Rough figures, taken from calculations and perturbed at random.

The impurity energy at the interface relative to the Si interior obtained with approximate r2SCAN for the Si/Si$_{0.75}$Ge$_{0.25}$(001) heterojunction with F incorporated interstitially at the interface (1.66×10¹⁴ per cm²) (remark: the alloy is an ordered stand-in) is -0.01 eV.
The impurity energy at the interface relative to the Si interior obtained with approximate r2SCAN for Mg_Ge or Mg_Si at the Ge/Si(001) interface (1.69×10¹⁴ per cm²) is about -0.9 eV.
The predicted hole barrier from InBO$_{3}$ into SiO$_{2}$ for a film of rhombohedral InBO$_{3}$(10$\bar{1}$4) on SiO$_{2}$(100) (I$\bar{4}$2d), using approximate r2SCAN+rVV10 with HSE06 band edges, is 0.44 eV.
The table lists the approximate r2SCAN migration barrier for 3D percolation for P$_\text{i}$ migration in α-quartz GeO$_{2}$ (charge state -1) (remark: In r2SCAN a form with the displaced host atom further from the guest, or the host further rearranged, lies up to 0.3 eV below the lowest compact form) as 2.10 eV.
Density functional theory with approximate r2SCAN puts the band offset shift (AlAs − GaAs) for the AlAs/GaAs(001) heterojunction with an interfacial N_As defect (1.56×10¹⁴ per cm²) at about 0.0 eV.
When the Zn$_\text{Ga}$–Be$_\text{i}$ pair in alpha-GaN is treated with approximate HSE06, the binding energy for neutral defects (positive if bound) is about 4.74 eV.
The impurity energy at the interface relative to the Ge interior that approximate r2SCAN assigns to substitutional Bi on the Ge site at the GaAs/Ge(110) interface (1.46×10¹⁴ per cm²) is about 0.04 eV.
Approximate r2SCAN+rVV10 with HSE06 band edges puts the hole barrier from MoTe$_{2}$ into CaFI for CaFI/MoTe$_{2}$ bilayer (remark: this method failed a lab check: barrier for holes) at 1.89 eV.
Modelling vacancy-assisted diffusion of substitutional Al on Cu sites in fcc Cu with approximate r2SCAN, one finds that the migration barrier for 3D percolation is 0.58 eV.
Note on interstitial sodium at the interface of germanium grown on (001)-oriented silicon (0.84×10¹⁴ per cm²): impurity energy at the interface relative to the Si interior with approximate r2SCAN is about -0.40 eV.
Next is V$_\text{O}$ in theta-Al$_{2}$O$_{3}$ (C2/m), where approximate PBE0 puts the ε(2+/0) − E$_{v}$ at 4.16 eV.
